Properties predicted by machine learning for real and hypothetical materials

Calculations on (NH3OH)3PO4 (R3c, no. 161) with ML-r2SCAN meta-GGA yield a vibrational free energy F_vib at T = 1000 K of 39 meV atom⁻¹.